Estimated by a model fitted to DFT

With estimated DFT-r2SCAN, we obtain for Cl diffusing interstitially in Si [Fd-3m] (diamond-cubic, singly negative) a migration barrier of 1.21 eV. Calculations on C diffusing interstitially in MgO [Fm-3m] (rock-salt, doubly negative) with ML-predicted DFT-r2SCAN yield a migration barrier of 2.14 eV. With ML-predicted DFT-r2SCAN, we obtain for F diffusing interstitially in TiO2 [P4_2/mnm] (rutile, singly negative) a migration barrier of 0.61 eV. Calculations on Se migration by the interstitial mechanism in GeO2 [P42/mnm] (rutile, charge +6) with ML-estimated DFT-HSE06 yield a migration barrier of 1.94 eV. With surrogate DFT-r2SCAN, we obtain for Au diffusing interstitially in YOF [R-3m] (rhombohedral, singly positive) a migration barrier of 1.39 eV. With estimated DFT-r2SCAN, we obtain for Cu diffusing interstitially in SiO2 [P3_221] (α-quartz, net charge 0) a migration barrier of 0.16 eV. With ML-estimated DFT-r2SCAN, we obtain for Sn diffusing interstitially in ordered Si0.5Ge0.5 [F-43m] (ordered zinc-blende, singly positive) a migration barrier of 1.37 eV. With surrogate DFT-r2SCAN, we obtain for Ru diffusing interstitially in BN [F-43m] (zinc-blende, singly positive) a migration barrier of 1.79 eV. With estimated DFT-HSE06, we obtain for Ta diffusing interstitially in SiC [F-43m] (3C, net charge 0) a migration barrier of 1.61 eV. Calculations on H migration by the interstitial mechanism in LaAlO3 [R-3c] (rhombohedral, charge +1) with surrogate DFT-r2SCAN yield a migration barrier of 0.48 eV. Calculations on Cd migration by the vacancy mechanism in La2O3 [P-3m1] (hexagonal, on La's site, paired with a vacancy of La, charge -4) with ML-predicted DFT-r2SCAN yield a migration barrier of 1.48 eV. Calculations on Co diffusing interstitially in ZrO2 [P4_2/nmc] (tetragonal, net charge 0) with surrogate DFT-HSE06 yield a migration barrier of 1.28 eV. With ML-predicted DFT-HSE06, we obtain for Br diffusing interstitially in ZnTe [F-43m] (zinc-blende, singly positive) a migration barrier of 0.75 eV. With surrogate DFT-HSE06, we obtain for the Sr–vacancy pair moving on the Al sublattice in AlN [P6_3mc] (wurtzite, net charge -4) a migration barrier of 2.97 eV. Calculations on W migration by the interstitial mechanism in InP [F-43m] (zinc-blende, charge 0) with ML-DFT-r2SCAN yield a migration barrier of 1.11 eV. With surrogate DFT-r2SCAN, we obtain for As diffusing interstitially in Al2O3 [C2/m] (θ-phase, net charge +5) a migration barrier of 2.18 eV.